Estimates, from a fitted model

For each compound: ML-estimated lattice constant [ångströms]; ML-estimated highest phonon frequency [cm⁻¹]; ML-estimated bulk modulus B [gigapascals]; ML-estimated polycrystalline Young's modulus [GPa]; ML-estimated ΔH_f [eV atom⁻¹]
LaNiTl (space group P-62m) | 7.67 178 68 69 -0.42
Na6SiO4(TeO4) (space group I41/amd) | 8.63 859 65 90 -2.11
K2LiBe2F7 (space group P-421m) | 7.67 879 32.5 39 -3.39
NaC8I3N6 (space group Pm-3m) | 9.07 2347 11.9 14 0.39
Ba5Pd3 (space group I4/mcm) | 9.01 130 23.3 25 -0.49
KEuCo4As4 (space group P4/mmm) | 3.910 298 47.4 80 -0.54
LuFe3Ru2O9 (space group P63/mmc) | 5.964 706 184 190 -1.88
RbSnBr2.84Cl0.16 (space group Pm-3m) | 5.897 106 18.1 22 -1.33
MgCuIr (space group P63/mmc) | 4.712 324 140 140 -0.20
Tb2Ru2Se7 (space group Fd-3m) | 10.27 252 90 100 -1.12
PrTiSn (space group P4/nmm) | 4.464 221 67 90 -0.64
PrCo2Mg2 (space group I4/mmm) | 4.485 307 54 68 -0.08
τ-boride Al3Ni20B6 | 9.86 616 217 220 -0.37
IrSeF (space group P4/nmm) | 3.942 390 58 75 -0.85
CeInRu (space group P-62m) | 7.20 210 91 90 -0.53
ErZnAgAs2 (space group P-3m1) | 4.200 225 69 100 -0.72
Si5CuSn3 (space group P63/mcm) | 7.44 393 76 90 0.04
LiBF6 (space group R-3) | 5.636 969 14.8 26 -2.46
ErSi3 (space group Pm-3m) | 4.421 349 92 120 -0.37
Dy3GaN (space group Pm-3m) | 4.687 367 95 160 -1.06
PrNi4Au (space group F-43m) | 5.840 286 143 150 -0.32
Sn2Re (space group I4/mmm) | 5.587 204 121 160 0.07
NdPb2Rh2 (space group P4/nmm) | 4.609 207 97 80 -0.55
Cd2Pb (space group Fm-3m) | 7.53 89.2 41.2 30 0.04
ScTe0.69Sb0.31 (space group P63/mmc) | 4.277 239 66 100 -1.31
Cs2LiErCl6 (space group Fm-3m) | 10.11 283 23.0 30 -2.49
Fe0.75Mn0.25O (space group Fm-3m) | 5.169 448 149 130 -1.59
ZrCo1.88Sn0.9Si0.1 (space group Fm-3m) | 6.39 249 158 190 -0.50
Sr3Al7Ag2 (space group R-3m) | 5.596 309 60 90 -0.32
Cs2PbBr2.9F3.1 (space group Fm-3m) | 8.24 390 13.3 15 -1.94
SrSiAg (space group P63mc) | 5.033 296 55 77 -0.36
NaCeEuCl2O2 (space group I4/mmm) | 4.162 459 51 71 -3.08